Fm-3m YGa2In is characterized by an ML-estimated resistivity of 138 μΩ-cm.

Specification: ML-estimated electrical resistivity of YRh2As2, 82 μΩ cm

In addition, the ML-estimated electrical resistivity of intermetallic CrPtMg is 30 μΩ cm.